ML-r2SCAN with HSE06 band edges predicts that the interface between BeCu and H-terminated diamond(110) (remark: this method failed a lab check) has an electron barrier of 4.9 eV.

ML-r2SCAN with HSE06 band edges predicts that the interface between ScAl3 and GaAs(100) (remark: this method failed a lab check) has an electron barrier of 0.4 eV.

ML-r2SCAN with HSE06 band edges predicts that the interface between YIn and ZnS(110) (remark: this method failed a lab check) has an electron barrier of 0.9 eV.

ML-r2SCAN with HSE06 band edges gives YGe on O-terminated diamond(001) (remark: this method failed a lab check) an electron barrier of 3.9 eV.

ML-r2SCAN with HSE06 band edges gives the interface between NbRh and CdZnTe2(001) (remark: this method failed a lab check) an electron barrier of 0.8 eV.

ML-r2SCAN with HSE06 band edges predicts that PdSn on O-terminated diamond(110) (remark: this method failed a lab check) has an electron barrier of 3.7 eV.

ML-r2SCAN with HSE06 band edges predicts that the interface between Nb3Ge and 4H-SiC(000-1) (remark: this method failed a lab check) has an electron barrier of 1.4 eV.

ML-r2SCAN with HSE06 band edges predicts that the interface between Ni3Si and O-terminated diamond(111) (remark: this method failed a lab check) has an electron barrier of 3.8 eV.

ML-r2SCAN with HSE06 band edges gives the interface between Sr5Si3 and GaN(0001) (remark: this method failed a lab check) an electron barrier of 0.5 eV.

ML-r2SCAN with HSE06 band edges predicts that the interface between Ta2Co and ZnO(000-1) (remark: this method failed a lab check) has an electron barrier of 0.1 eV.

ML-r2SCAN with HSE06 band edges gives NbN on InAlP2(001) (remark: this method failed a lab check) an electron barrier of 1.2 eV.

ML-r2SCAN with HSE06 band edges predicts that the interface between ScSb and InP(100) (remark: this method failed a lab check) has an electron barrier of 0.2 eV.

ML-r2SCAN with HSE06 band edges gives the interface between WN and Ge(110) (remark: this method failed a lab check) an electron barrier of 0.4 eV.

ML-r2SCAN with HSE06 band edges gives the interface between Mg2Au and AlGaN2(10-10) (remark: this method failed a lab check) an electron barrier of 2.1 eV.

ML-r2SCAN with HSE06 band edges predicts that the interface between Ti3Pd5 and AlN(0001) (remark: this method failed a lab check) has an electron barrier of 2.9 eV.

ML-r2SCAN with HSE06 band edges predicts that the interface between LuB2 and diamond(100) (remark: this method failed a lab check) has an electron barrier of 4.2 eV.